Surrogate-model predictions

Compound & Theory & Work of separation (WoS) [J/m^2] \\
\hline
Im-3m Cs(110) on Fd-3m PrMg2(111) & ML-predicted r²SCAN+rVV10 & 0.54 \\
tetragonal TiSb2(110) on tetragonal FePt(100) & ML-predicted r²SCAN+rVV10 & 3.42 \\